Crystal & Symmetry & Theory & Predicted E_g^SOC [eV] \\
\hline
tetragonal Y2Al4In7Ni3 & P4mm & ML-DFT-r2SCAN & 0.00 \\
La4AsBi & P21/m & ML-DFT-r2SCAN & 0.00 \\